Estimated by a model fitted to DFT

crystal & functional & work of separation (WoS) [J/m2] \\
\hline
InTe(111)/TiGa3(112) & estimated r2SCAN+rVV10 & 1.14 \\